Within ML-r²SCAN+rVV10, PBr3 (Pnma) is found to have an E(VB) − E(VB−1) of 0.000 eV.
Rb₃LaSc₂S₆ (C2/m) was studied in ML-r²SCAN+rVV10, where its E(VB) − E(VB−1) equals 0.002 eV.
ZnAsAt (P1̄) was studied in ML-r²SCAN+rVV10, where its E(VB) − E(VB−1) equals 0.495 eV.
Au₂ZrOSe₄ (Pm) was studied in ML-r²SCAN+rVV10, where its E(VB) − E(VB−1) equals 0.339 eV.
Within ML-r²SCAN+rVV10, C16H12FNO3 (P-1) is found to have an E(VB) − E(VB−1) of 0.059 eV.
Within ML-r²SCAN+rVV10, Li2SeO4 (P212121) is found to have an E(VB) − E(VB−1) of 0.000 eV.
Within ML-r²SCAN, Sr7Ca3Te10Mo2H2 (P-1) is found to have an E(VB) − E(VB−1) of 0.018 eV.
RaLa2BeO5 (P21/c) was studied in ML-r²SCAN, where its E(VB) − E(VB−1) equals 0.001 eV.
BaSiSe₃ (C2/m) was studied in ML-r²SCAN+rVV10, where its E(VB) − E(VB−1) equals 0.104 eV.
Tl₂TiSe₃ (P2₁/m) was studied in ML-r²SCAN+rVV10, where its E(VB) − E(VB−1) equals 0.397 eV.
Rb₃BAs₂ (C2/c) was studied in ML-r²SCAN+rVV10, where its E(VB) − E(VB−1) equals 0.011 eV.
ZnGaAlTeSe₃ (P1) was studied in ML-r²SCAN+rVV10, where its E(VB) − E(VB−1) equals 0.119 eV.
Ca₃Dy₆S₈O₄ (Pnma) was studied in ML-r²SCAN, where its E(VB) − E(VB−1) equals 0.004 eV.
KRbY₄Zn₂PdSe₁₀ (P1̄) was studied in ML-r²SCAN+rVV10, where its E(VB) − E(VB−1) equals 0.080 eV.
Ra₃S₂O₉ (R3̄c) was studied in ML-r²SCAN, where its E(VB) − E(VB−1) equals 0.001 eV.
BaSrAuAs (F4̄3m) was studied in ML-r²SCAN+rVV10, where its E(VB) − E(VB−1) equals 0.932 eV.